Estimates for ideal, clean interfaces

- Nb(110) on MoSi2(001) (molybdenum disilicide structure): ML-estimated r2SCAN+rVV10 (remark: this method has passed no lab check, and failed one on pairs that react) work of interfacial separation per unit area 4.4 J/m^2
- P6/mmm SrPd5(0001) on P4/mmm MnIr(101): ML-estimated r2SCAN+rVV10 interface separation energy 4.1 J/m^2
- P6/mmm SrPd5(0001) on Fm-3m Th(100): ML-estimated r2SCAN+rVV10 interface separation energy 4.4 J/m^2
- TmAu (111) on YSi (010): ML-estimated r2SCAN+rVV10 interface separation energy 2.1 J/m^2
- TbHg (110) on CoSn2 (100): ML-estimated r2SCAN+rVV10 interface separation energy 1.9 J/m^2
- NaYS2 (0001) on RbLuO2 (10-14): ML-estimated r2SCAN+rVV10 interface separation energy 0.8 J/m^2
- CaAgAs (10-10) on Mg2Sn (111): ML-estimated r2SCAN+rVV10 interface separation energy 1.3 J/m^2
- SrPd5 (11-21) on CoSn2 (110): ML-estimated r2SCAN+rVV10 interface separation energy 2.5 J/m^2
- Si2N2O (100) on Cu2SiS3 (010): ML-estimated r2SCAN+rVV10 interface separation energy 1.9 J/m^2
- Ni (100) on ZrTe2 (0001): ML-estimated r2SCAN+rVV10 interface separation energy 1.6 J/m^2
- bcc W (111) on CaAg (001): ML-estimated r2SCAN+rVV10 interface separation energy 2.4 J/m^2
- Mg(0001) on Nb2C(01−11) (anti-CdI2 structure): ML-estimated r2SCAN+rVV10 (remark: this method has passed no lab check, and failed one on pairs that react) work of interfacial separation per unit area 2.5 J/m^2